Estimates from a network trained on simulations

Calculations on IrRh$_6$Ti (space group No. 123) with ML-DFT-r2SCAN yield a bulk modulus (K) of 281 GPa.

With ML-DFT-r2SCAN, we obtain for YSc12Al11Ir4Au4 (space group Pmmn) a bulk modulus (K) of 110 GPa.

Calculations on Zr12AuIn3 (space group P4/mmm) with ML-DFT-r2SCAN yield a bulk modulus (K) of 102 GPa.

With ML-DFT-r2SCAN, we obtain for Ti5Al2Ga3Ag5S20 (space group Pm) a bulk modulus (K) of 46 GPa.

Calculations on Sn$_3$Mn$_3$Pa$_5$Ce$_5$IF (space group No. 215) with ML-DFT-r2SCAN yield a bulk modulus (K) of 64 GPa.

Calculations on InY$_6$Ag (space group No. 123) with ML-DFT-r2SCAN yield a bulk modulus (K) of 50 GPa.

With ML-DFT-r2SCAN, we obtain for Ni$_6$NbSc (space group No. 194) a bulk modulus (K) of 200 GPa.

Calculations on SnCuTm (space group No. 216) with ML-DFT-r2SCAN yield a bulk modulus (K) of 87 GPa.

With ML-DFT-r2SCAN, we obtain for GaMg8Ru4 (space group I4/mmm) a bulk modulus (K) of 86 GPa.

With ML-DFT-r2SCAN, we obtain for AlGaMgF$_6$ (space group No. 149) a bulk modulus (K) of 41 GPa.

Calculations on Mn$_8$Bi$_7$PPd$_8$O$_{48}$ (space group No. 13) with ML-r2SCAN+U yield a bulk modulus (K) of 150 GPa.

Calculations on Ca3ScMg3Sn2 (space group P-62m) with ML-DFT-r2SCAN yield a bulk modulus (K) of 40 GPa.

Calculations on RhHfSb (space group No. 129) with ML-DFT-r2SCAN yield a bulk modulus (K) of 152 GPa.

Calculations on InCuPdMg$_3$Zr$_3$ (space group No. 174) with ML-DFT-r2SCAN yield a bulk modulus (K) of 93 GPa.

Calculations on ZnRhMnCu (space group No. 119) with ML-DFT-r2SCAN yield a bulk modulus (K) of 157 GPa.

Calculations on AgPt$_6$As (space group No. 123) with ML-DFT-r2SCAN yield a bulk modulus (K) of 220 GPa.